## In$_{0.1875}$Ga$_{0.8125}$As$_{0.0625}$Sb$_{0.9375}$/InP$_{0.1875}$As$_{0.8125}$ heterostructure, pseudomorphic on InAs(110)
ML-HSE06 + SOC results
remark: this method failed a lab check
electron barrier from In$_{0.1875}$Ga$_{0.8125}$As$_{0.0625}$Sb$_{0.9375}$ into InAs$_{0.8125}$P$_{0.1875}$: -0.74 eV

## Al$_{0.9375}$Ga$_{0.0625}$As$_{0.375}$Sb$_{0.625}$/Ga$_{0.625}$Al$_{0.375}$As heterostructure, pseudomorphic on GaAs(001)
ML-HSE06 + SOC results
remark: this method failed a lab check
electron barrier from Al$_{0.9375}$Ga$_{0.0625}$As$_{0.375}$Sb$_{0.625}$ into Al$_{0.375}$Ga$_{0.625}$As: 0.27 eV

## Al$_{0.25}$Ga$_{0.75}$As$_{0.0625}$Sb$_{0.9375}$/Al$_{0.125}$In$_{0.875}$As heterostructure, pseudomorphic on InAs(001)
ML-HSE06 + SOC results
remark: this method failed a lab check
electron barrier from Al$_{0.25}$Ga$_{0.75}$As$_{0.0625}$Sb$_{0.9375}$ into In$_{0.875}$Al$_{0.125}$As: -0.89 eV

## In$_{0.625}$Al$_{0.0625}$Ga$_{0.3125}$As/In$_{0.8125}$Al$_{0.1875}$As$_{0.25}$P$_{0.75}$ heterostructure, pseudomorphic on InP(001)
ML-HSE06 + SOC results
remark: this method failed a lab check
electron barrier from In$_{0.625}$Al$_{0.0625}$Ga$_{0.3125}$As into In$_{0.8125}$Al$_{0.1875}$As$_{0.25}$P$_{0.75}$: 0.44 eV

## GaAs0.125Sb0.875/In0.375Al0.625As on In0.875Al0.125As(001)
ML-HSE06 + SOC results
remark: this method failed a lab check
electron barrier from GaAs$_{0.125}$Sb$_{0.875}$ into In$_{0.375}$Al$_{0.625}$As: -0.03 eV

## In0.25Al0.75As0.3125P0.6875/CdSe0.9375Te0.0625 on InP(001)
ML-HSE06 + SOC results
remark: this method failed a lab check
electron barrier from In$_{0.25}$Al$_{0.75}$As$_{0.3125}$P$_{0.6875}$ into CdSe$_{0.9375}$Te$_{0.0625}$: -0.64 eV

## In$_{0.1875}$Ga$_{0.8125}$As$_{0.1875}$P$_{0.8125}$/AlAs heterostructure, pseudomorphic on Ge(110)
ML-HSE06 + SOC results
remark: this method failed a lab check
electron barrier from In$_{0.1875}$Ga$_{0.8125}$As$_{0.1875}$P$_{0.8125}$ into AlAs: -0.09 eV

## Ga$_{0.9375}$Al$_{0.0625}$Sb/Al$_{0.25}$In$_{0.75}$Sb heterostructure, pseudomorphic on GaSb(001)
ML-HSE06 + SOC results
remark: this method failed a lab check
electron barrier from Al$_{0.0625}$Ga$_{0.9375}$Sb into In$_{0.75}$Al$_{0.25}$Sb: 0.12 eV

## In$_{0.25}$Al$_{0.5625}$Ga$_{0.1875}$P/Ga$_{0.75}$In$_{0.25}$P heterostructure, pseudomorphic on AlAs(110)
ML-HSE06 + SOC results
remark: this method failed a lab check
electron barrier from In$_{0.25}$Al$_{0.5625}$Ga$_{0.1875}$P into In$_{0.25}$Ga$_{0.75}$P: 0.07 eV

## Si$_{0.25}$Ge$_{0.6875}$Sn$_{0.0625}$/GaP$_{0.3125}$As$_{0.6875}$ heterostructure, pseudomorphic on GaAs(001)
ML-HSE06 + SOC results
remark: this method failed a lab check
electron barrier from Si$_{0.25}$Ge$_{0.6875}$Sn$_{0.0625}$ into GaAs$_{0.6875}$P$_{0.3125}$: 0.13 eV

## CdTe$_{0.875}$Se$_{0.125}$/Hg$_{0.25}$Zn$_{0.25}$Cd$_{0.5}$Te heterostructure, pseudomorphic on CdTe(001)
ML-HSE06 + SOC results
remark: this method failed a lab check
electron barrier from CdSe$_{0.125}$Te$_{0.875}$ into Hg$_{0.25}$Zn$_{0.25}$Cd$_{0.5}$Te: -0.11 eV

## InP/GaSb$_{0.4375}$As$_{0.5625}$ heterostructure, pseudomorphic on Ge(110)
ML-HSE06 + SOC results
remark: this method failed a lab check
electron barrier from InP into GaAs$_{0.5625}$Sb$_{0.4375}$: 0.20 eV

## Ga$_{0.8125}$In$_{0.1875}$P/Al$_{0.375}$In$_{0.625}$As heterostructure, pseudomorphic on GaAs(001)
ML-HSE06 + SOC results
remark: this method failed a lab check
electron barrier from In$_{0.1875}$Ga$_{0.8125}$P into In$_{0.625}$Al$_{0.375}$As: -0.26 eV

## CdS0.9375Se0.0625/GaAs on InP(001)
ML-HSE06 + SOC results
remark: this method failed a lab check
electron barrier from CdS$_{0.9375}$Se$_{0.0625}$ into GaAs: 0.19 eV

## AlAs0.8125Sb0.1875/In0.75Al0.25P on In0.625Al0.375As(001)
ML-HSE06 + SOC results
remark: this method failed a lab check
electron barrier from AlAs$_{0.8125}$Sb$_{0.1875}$ into In$_{0.75}$Al$_{0.25}$P: -0.06 eV

## Mg$_{0.3125}$Zn$_{0.6875}$Te/Mg$_{0.5}$Hg$_{0.5}$Te heterostructure, pseudomorphic on CdTe(001)
ML-HSE06 + SOC results
remark: this method failed a lab check
electron barrier from Zn$_{0.6875}$Mg$_{0.3125}$Te into Hg$_{0.5}$Mg$_{0.5}$Te: -0.69 eV